# Estimates from a network trained on simulations for possibly hypothetical materials (not calculations)

When PtRb4P2 (R-3m) is calculated with ML-r2SCAN+rVV10, the electron effective mass m* is 1.92 m₀.